* Co2 Cr1 V1 (111) (space group P4/mmm): ML-r2SCAN E_surf 2.69 J m-2
* Gd1 Ru1 Si2 (112) (space group P-4m2): ML-r2SCAN E_surf 1.50 J m-2
* Cs2Pb(SeO4)2 (space group R-3m), (01-12) surface: ML-r2SCAN E_surf 0.25 J m-2
* BaTiRe2C3 (space group P3m1), (10-13) surface: ML-r2SCAN E_surf 1.21 J m-2
* Fe2 Nb3 Si3 (111) (space group Amm2): ML-r2SCAN E_surf 2.35 J m-2
* In5 Te2 (110) (space group P4/mbm): ML-r2SCAN E_surf 0.26 J m-2
* Hf1 Pd6 Zr1 (10-12) (space group P6_3/mmc): ML-r2SCAN E_surf 2.00 J m-2
* Cu2 Hf1 K2 Se4 (010) (space group C2/m): ML-r²SCAN+rVV10 E_surf 0.55 J m-2